Rough figures, taken from calculations and perturbed at random

According to approximate HSE06, a complex of nitrogen at a boron site and substitutional nitrogen on the boron sublattice in h-BN [P63/mmc] has a defect-pair binding energy for N_B(0) + N_B(+1) → N_B–N_B(+1) of -0.43 eV.
According to approximate HSE06, Zr at a site normally held by Hf and the Ba_Hf substitutional defect on neighbouring sites in monoclinic HfO2 [P21/c] has a binding energy associated with Ba_Hf(-2) + Zr_Hf(0) → Ba_Hf–Zr_Hf(-2) of 0.09 eV.